CdSn2As2 (R-3m, No. 166) by ML-r2SCAN => E_f -0.06 eV/atom
Sr3Ag3Mg (C2/m, No. 12) by ML-r2SCAN => E_f -0.24 eV/atom
AuIn2Bi (P-3m1, No. 164) by ML-r2SCAN+rVV10 => E_f -0.11 eV/atom
Zr2Ti3Nb5Ge2C4 (I4/mmm, No. 139) by ML-r2SCAN => E_f -0.72 eV/atom
Na3SbTe2Se2 (P1, No. 1) by ML-HSE06 => E_f -0.73 eV/atom
MnNiGa (I4mm, No. 107) by ML-r2SCAN => E_f -0.30 eV/atom
Sr2YMn3O8 (P4/mmm, No. 123) by ML-r2SCAN+U => E_f -2.73 eV/atom
Ge3Se2S (P-3m1, No. 164) by ML-r2SCAN+rVV10 => E_f -0.19 eV/atom
GeSeSO6 (C2/m, No. 12) by ML-HSE06 => E_f -1.13 eV/atom
CaGe(BF4)Cl3 (R-3, No. 148) by ML-r2SCAN+rVV10 => E_f -2.53 eV/atom
KThBiSbSe6 (P2_1/c, No. 14) by ML-r2SCAN+rVV10 => E_f -1.02 eV/atom
Ba3Zn12SnS16 (I-43m, No. 217) by ML-r2SCAN => E_f -1.17 eV/atom